Sr2PbTe3 (Immm) | ML-DFT-r2SCAN | effective mass of electrons: 0.243 m0
ScAuSnTe3 (Cmcm) | ML-r²SCAN+rVV10 | effective mass of electrons: 0.39 m0
RhPO4 (C2/m) | ML-DFT-r2SCAN | effective mass of electrons: 1.35 m0
C24H18P4O6AsS2 (P-1) | ML-r²SCAN+rVV10 | effective mass of electrons: 6.7 m0